Within an ML model of the study of adsorption in HSE06+D4 (starting from r2SCAN's structures), the ScZr4N (011) surface (Amm2) is found to have an adsorption energy ΔE_Cl calculated with HSE06+D4 of -3.43 eV. Zinc vacancy hopping in alpha-zinc orthovanadate (ion charge: 2, path: the easiest) was studied in ML-HSE06 on a learned potential's paths, where its migration energy ΔEm equals 0.76 eV. La2NbIr3Si12 (P6/mmm) was studied in ML-r²SCAN, where its estimated bandgap energy equals 0.00 eV. S_Al in Al2S3 (aluminium sulfide) (Cc) (growth conditions giving the lowest defect formation energy) was studied in ML-r2SCAN with HSE06 band edges (remark: further charges may be stable), where its midgap formation energy equals 1.21 eV. La8GeSe7 (Fm-3m) was studied in ML-r2SCAN+rVV10, where its ΔHf equals -2.14 eV atom⁻¹. Within ML-r²SCAN, CrPtSn (P-62m) is found to have a shear modulus μ of 41.6 GPa. Zn/Tl site exchange in TlAgZn14S16 (Imm2) (charge: 0) was studied in ML-r2SCAN+rVV10, where its formation energy of a pair of neighbouring anti-site defects equals -0.04 eV. Na_i in KNaSn2F6 (R3) was studied in ML-r2SCAN with HSE06 band edges (remark: further charges may be stable), where its (0/-1) CTL above the VBM equals 3.85 eV. Within ML-r²SCAN, K4Na2Ir3F18 (P-6c2) is found to have a r2SCAN-calculated ε_inf of 2.48. Within ML-r2SCAN with HSE06's shift, amorphous Co59Zr41 oxide (remark: a learned potential made the glass; this method failed a lab check) is found to have an estimated Tauc gap of 4.07 eV. V_Ca[0] in Sr3CaLa2Al2Pt8 (Cmcm) (Ca-rich conditions) was studied in ML-r²SCAN, where its defect formation enthalpy ΔHf equals 2.99 eV. Within ML-r²SCAN, the CuAuGa2Al2 (01-12) surface (R-3m) is found to have a γ_surf of 1.08 J/m2. ZnPtSi (Pnma) was studied in ML-r²SCAN (remark: without LO-TO splitting), where its maximum zone-center phonon frequency (no LO-TO splitting) equals 375 1/cm. Within ML-r²SCAN, Mg/Zn site exchange in Mg2CdZnSe4 (I-42m) (charge: 0) is found to have a formation energy of a pair of neighbouring anti-site defects of -0.04 eV. GaN with a Ga2Sn2O7 overlayer was studied in ML-r2SCAN with hybrid band edges (remark: a learned potential made the glass; this method failed a lab check), where its conduction-band offset ΔEc (Ga2Sn2O7 minus GaN) equals -0.77 eV. V_As in In2AlAs3 (Cmc2_1) was studied in ML-r2SCAN with HSE06 band edges (remark: further charges may be stable), where its (+1/0) CTL above the VBM equals 0.85 eV.